Estimates from a network trained on simulations for materials that may not exist.

Mo$_2$Ra$_5$O$_{10}$ (P1)
functional: ML-r²SCAN+U and PBEsol+U
total infrared intensity: 14710 km/mol

Bi$_3$GaTb$_{12}$O$_{24}$ (R3m)
functional: ML-r2SCAN
total infrared intensity: 28676 km/mol

NiSi$_2$O$_5$ (Pbam)
functional: ML-PBEsol+U
total infrared intensity: 6341 km/mol

TlRb$_5$Cl$_6$ (C2/m)
functional: ML-r²SCAN+rVV10 and r²SCAN
total infrared intensity: 1124 km/mol

CuIn$_2$AsO$_6$ (C2/c)
functional: ML-r²SCAN+U and PBEsol+U
total infrared intensity: 6682 km/mol

ZrSc$_4$La$_4$SrO$_{15}$ (Cmmm)
functional: ML-r2SCAN
total infrared intensity: 27569 km/mol

Sn$_2$Cd$_2$SbAs$_3$ (C2)
functional: ML-r²SCAN+rVV10 and r²SCAN
total infrared intensity: 1350 km/mol

CdMgSi$_2$As$_4$ (I-4)
functional: ML-r2SCAN
total infrared intensity: 2255 km/mol